Approximate values from a learned model for real and hypothetical materials (not simulated directly):

When PrNdBi3RuO10 (Ia-3) is calculated with ML-r2SCAN+U, the G-modulus is 47.3 GPa. When RaIrAl4 (P4mm) is calculated with ML-r2SCAN meta-GGA, the G-modulus is 34.9 GPa. When ScTi₅Zn₆ (C2/m) is calculated with ML-r2SCAN meta-GGA, the G-modulus is 53 GPa. When Ag₆CsGd₄RbTe₁₀ (P222₁) is calculated with ML-r2SCAN meta-GGA, the G-modulus is 17.4 GPa.